Estimates for ideal, clean interfaces

When a film of trigonal IrGe4(0001) on orthorhombic W2C(010) is calculated with ML-estimated r2SCAN+rVV10, the work of separation is 3.6 J/m². When a film of cubic Ni3Ge(110) on rhombohedral PdCoO2(01-15) is calculated with ML-estimated r2SCAN+rVV10, the work of separation is 3.1 J/m². When a film of hexagonal Ru(10-10) on orthorhombic PtSi(100) is calculated with ML-estimated r2SCAN+rVV10, the work of separation is 4.2 J/m². When a film of orthorhombic Nb3B4(001) on monoclinic HfO2(11-1) is calculated with ML-estimated r2SCAN+rVV10 (remark: this method failed a lab check: work of separation), the work of separation is 2.3 J/m².